Learned estimates of DFT results for known or invented materials (not simulated directly).

We ran ML-r2SCAN on the (114) surface of MgTl2SiP4 [I-42m] and found that its ionization potential is 5.34 eV.

When non-crystalline Hf0.43Zr0.39Y0.18O1.27N0.42 is calculated with ML-r2SCAN with HSE06's shift (remark: a learned potential made the glass; this method failed a lab check), the predicted Tauc gap is 3.61 eV.

We ran ML-r2SCAN on amorphous Si48Al30Mg14Hf8 oxide (remark: a learned potential made the glass) and found that its formation energy is -3.01 eV/atom.

We ran ML-HSE06 on amorphous As14Sb5Te75S6 (remark: a learned potential made the glass) and found that its predicted gap without tail states is 1.21 eV.

When Li2HgGeTe2S2 [Fmm2] is calculated with ML-HSE06, the electronic permittivity is 6.64.

We ran ML-r2SCAN on ScTiGe3P3N12 [P21, monoclinic] and found that its electronic permittivity by r2SCAN is 5.80.

We ran ML-r2SCAN with HSE06 band edges on a C-on-As substitution in magnesium diarsenate [C2/c, monoclinic] (remark: further charges may be stable) and found that its transition level above valence band (0/-1) is 2.09 eV.

We ran ML-r2SCAN on I2AlC [P63/mmc, hexagonal] (300 K) and found that its isotopically pure lattice thermal conductivity is 5.9 W/(m K).

When the (001) surface of MnSiNi2Pd2 [C2/m] is calculated with ML-r2SCAN, the surface energy is 1.59 J/m².

We ran ML-r2SCAN+rVV10 with HSE06 band edges on the IrTe2/MoTe2 monolayer junction (remark: this method failed a lab check) and found that its electron barrier is 0.87 eV.

We ran ML-r2SCAN+rVV10 on sodamide [P21/m, monoclinic] and found that its hole mass is 2.05 m_e.

We ran ML-r2SCAN+rVV10 on non-crystalline Te83Ga10In7 (remark: a learned potential made the glass) and found that its formation energy is -0.06 eV/atom.

We ran ML-r2SCAN on Ni6CdSnN2 [Fm-3m] and found that its shear modulus is 66 GPa.

When the Mn–Ga exchange defect in La3Mn4Ga4 [Immm, orthorhombic] (charge: 0) is calculated with ML-r2SCAN, the energy to exchange two nearby atoms is 0.61 eV.

When hexagonal C (0001) on top of Sb2Te2Se (0001) is calculated with ML-r2SCAN+rVV10 (remark: this method failed a lab check), the work of separation is 0.28 J/m².

When a neutral missing S atom in Tl2InTaS5 [C2/m, monoclinic] (S-rich chemical potentials) is calculated with ML-HSE06, the defect formation energy is 1.71 eV.

When La2NiGeO6 [R-3, rhombohedral] is calculated with ML-r2SCAN, the static permittivity is 24.4.

When non-crystalline Al2O3-MgO-SiO2-Y2O3 (molar ratio 39.3:28.1:23.7:8.9) is calculated with ML-r2SCAN (remark: a learned potential made the glass), the formation energy is -3.14 eV/atom.

When Mo3Ge (100) on top of B13C2 (0001) is calculated with ML-r2SCAN+rVV10 (remark: this method failed a lab check), the work of separation is 4.57 J/m².

When Mo3Ga on In2AsP (001) is calculated with ML-r2SCAN, the interface energy is 1.02 J/m².

We ran ML-r2SCAN on Sr11Ge4N6 [Cmc21, orthorhombic] and found that its predicted band gap is 0.00 eV.

When the RuAl (110)/BiOBr monolayer junction is calculated with ML-r2SCAN+rVV10 with HSE06 band edges (remark: this method failed a lab check), the electron barrier is -0.44 eV.

We ran ML-r2SCAN on the (210) Cd7ZnO8 surface [F-43m, cubic] and found that its surface energy is 1.07 J/m².

When CaGe on 4H-SiC(0001) is calculated with ML-r2SCAN with HSE06 band edges (remark: this method failed a lab check), the electron barrier is 0.84 eV.

We ran ML-r2SCAN+U on Pb2NiF6 [P21/c, monoclinic] and found that its mean electron mass is 4.2 electron masses.

We ran ML-HSE06 + spin-orbit coupling on the junction between InAsSb (Sb content 6.25%) and In0.25Al0.75As0.1875Sb0.8125 (substrate: GaSb(110)) (remark: this method failed a lab check) and found that its electron barrier from the first layer into the second is 1.40 eV.

When Ca3Y13Sb9Se4S3 [C2/m, monoclinic] is calculated with ML-HSE06, the predicted band gap is 0.00 eV.

When SrScO3 [Pm-3m, cubic] is calculated with ML-r2SCAN, the predicted band gap is 0.00 eV.

We ran ML-r2SCAN on Y3Au4Al7 [C2/m, monoclinic] and found that its predicted band gap is 0.00 eV.

We ran ML-r2SCAN on YAl on a HfO2 substrate (remark: a learned potential made the glass; this method failed a lab check) and found that its effective work function is 3.32 eV.

When amorphous SiO2/HfO2 with an oxide layer of 75% B and 25% Be is calculated with ML-r2SCAN (remark: a learned potential made the glass; this method failed a lab check; the HfO2 is largely crystalline), the threshold shift is -0.054 V.

We ran ML-r2SCAN on the (001) surface of CeThN2Te [I4mm] and found that its surface energy is 0.75 J/m².